Estimated by a model fitted to DFT

According to ML-r2SCAN+rVV10, cubic BaSnO3 (100) with a monoclinic Pt3Si (11-1) overlayer (remark: this method failed a lab check: work of separation) has a work of separation of 2.03 J/m².

At the ML-r2SCAN+rVV10 level, tetragonal GeO2 (101) with a cubic SrHg (100) overlayer (remark: this method failed a lab check: work of separation) shows a work of separation of 3.32 J/m².

According to ML-r2SCAN+rVV10, cubic BeSe (100) with a bcc K (100) overlayer (remark: this method failed a lab check: work of separation) has a work of separation of 1 J/m².

According to ML-r2SCAN+rVV10, cubic GaP (100) with a cubic ZnAl2O4 (100) overlayer has a work of separation of 2.43 J/m².

According to ML-r2SCAN+rVV10, SnSe (010) (Cmcm) with a hexagonal MgB2 (10-11) overlayer (remark: this method failed a lab check: work of separation) has a work of separation of 0.95 J/m².

According to ML-r2SCAN+rVV10, Pm-3m YbIn(100) on P6/mmm NbAu2(11-20) has a work of separation of 2.83 J/m².

At the ML-r2SCAN+rVV10 level, P3221 SiO2(10-10) on Cmc21 Ca3Ti2O7(110) shows a work of separation of 2.08 J/m².

At the ML-r2SCAN+rVV10 level, tetragonal SrMoO4 (001) with a body-centered tetragonal In (110) overlayer (remark: this method failed a lab check: work of separation) shows a work of separation of 0.36 J/m².

At the ML-r2SCAN+rVV10 level, P63/mcm Sc5Ge3(10-10) on Cmcm Al2TiO5(010) (remark: this method failed a lab check: work of separation) shows a work of separation of 1.88 J/m².

At the ML-r2SCAN+rVV10 level, defect chalcopyrite ZnAl2Se4 (001) with a tetragonal ZrSiS (001) overlayer (remark: this method failed a lab check: work of separation) shows a work of separation of 0.28 J/m².

At the ML-r2SCAN+rVV10 level, orthorhombic ScSi (010) with a trigonal NiTe2 (0001) overlayer shows a work of separation of 1.47 J/m².

At the ML-r2SCAN+rVV10 level, C15 MgCu2 (100) with a fcc Cu (100) overlayer shows a work of separation of 3.27 J/m².

At the ML-r2SCAN+rVV10 level, zinc-blende AlSb (110) with a rhombohedral Ba2BiSbO6 (11-20) overlayer shows a work of separation of 1.61 J/m².

At the ML-r2SCAN+rVV10 level, cubic CaS (100) with a tetragonal Rb2CaH4 (001) overlayer shows a work of separation of 0.24 J/m².

At the ML-r2SCAN+rVV10 level, Fm-3m TiN(100) on Pnnm OsAs2(101) (remark: this method failed a lab check: work of separation) shows a work of separation of 1.64 J/m².

According to ML-r2SCAN+rVV10, Cmcm NiB(010) on P6/mmm ScB2(11-20) has a work of separation of 3.3 J/m².

At the ML-r2SCAN+rVV10 level, orthorhombic BaMgF4 (010) with an orthorhombic Sr3GeO (100) overlayer shows a work of separation of 0.7 J/m².

According to ML-r2SCAN+rVV10, orthorhombic P (010) with a hexagonal Hf5Si3 (10-10) overlayer (remark: this method failed a lab check: work of separation) has a work of separation of 3.05 J/m².

According to ML-r2SCAN+rVV10, tetragonal Ba2PbO4 (112) with an orthorhombic W2C (101) overlayer (remark: this method failed a lab check: work of separation) has a work of separation of 3.57 J/m².

According to ML-r2SCAN+rVV10, Fddd InOF(011) on Fm-3m LiI(111) has a work of separation of 0.62 J/m².

According to ML-r2SCAN+rVV10, cubic BeS (110) with a CsCl-type TmTl (110) overlayer (remark: this method failed a lab check: work of separation) has a work of separation of 0.94 J/m².

According to ML-r2SCAN+rVV10, Pm-3m RuAl(110) on Cmcm ScGe2(021) has a work of separation of 3.24 J/m².

At the ML-r2SCAN+rVV10 level, Cr(110) on N-ended Ti3AlN(111) (antiperovskite structure) (remark: this method has passed no lab check, and failed one on pairs that react) shows a work of separation of 4.13 J/m².

According to ML-r2SCAN+rVV10, tetragonal TiAl (101) with a pyrochlore Bi2Ru2O7 (110) overlayer has a work of separation of 4.42 J/m².